Compound  Space group  System  Functional  Remark  Result
MgBe2S3  Imm2  (107) surface  ML-r2SCAN+rVV10  -  surface energy 0.74 J/m²
Sn4Pd3RhY2  P-4m2  -  ML-DFT-r2SCAN  -  plasma frequency 4.57 eV
crystalline Hf3MoN4 on amorphous Al2O3 with 7 O/nm² between them  -  -  ML-DFT-r2SCAN  a learned potential made the glass; this method failed a lab check  effective work function 5.06 eV
Bi4In5Mg2NaCs(2 3 0)  Pbcm  -  ML-r2SCAN+rVV10  -  work function 3.62 eV
Nb3Au on AlSb(110)  -  -  ML-DFT-r2SCAN  -  interface energy 0.77 J/m²
non-crystalline germanium zinc hafnium oxide (Zn/(Ge+Zn+Hf) = 0.41, Hf/(Ge+Zn+Hf) = 0.11)  -  -  ML-DFT-r2SCAN  a learned potential made the glass  static dielectric constant 11.2
TiNa2Si4O11  R-3c  -  ML-DFT-HSE06  -  electronic permittivity 2.75
a-Ti0.9Tb0.1O1.95/SiGe3 interface  -  -  ML-r2SCAN with hybrid band edges  a learned potential made the glass; this method failed a lab check; 4f levels left out  electron barrier 0.82 eV
Be2Mg4SeS5  P3m1  temperature: 300  ML-DFT-r2SCAN  -  mean lattice thermal conductivity with one isotope of each element at 300 K by the Boltzmann equation in r2SCAN 15.9 W/(m K)
antiperovskite AlSc3N(1 0 0)  -  -  ML-RPBE  -  adsorption energy of O by RPBE -3.42 eV
TiC(100)–single-layer Bi2Se3 interface  -  -  ML-r2SCAN+rVV10 with HSE06 band edges  this method failed a lab check  electron barrier -0.68 eV
Ca6Pd2Sn  Immm  -  ML-DFT-r2SCAN  -  formation energy -0.56 eV per atom
Sn3Co4  I4/mmm  -  ML-DFT-r2SCAN  -  plasma frequency 3.68 eV
Pt3Ge  Pm-3m  Pt migration by the vacancy mechanism, path: the easiest  ML-r2SCAN on a learned potential's paths  -  migration barrier 1.17 eV
InAs(110)/Ta2O5(100) heterojunction  -  -  ML-r2SCAN+rVV10 with HSE06 band edges  -  valence offset (film less substrate) 3.41 eV
Ga2Ba3As4  C2/c  -  ML-r2SCAN+rVV10  without LO-TO splitting  highest zone-center phonon frequency 240 cm⁻¹